Within ML-r²SCAN, AlCa2Ge3 (space group Cm, No. 8) is found to have a states at Fermi level of 0.349 per eV per atom.
CoCu2SbIr2Pd6 (space group Pmmn, No. 59) was studied in ML-r²SCAN, where its permittivity at 633 nm (ε2) equals 24.6.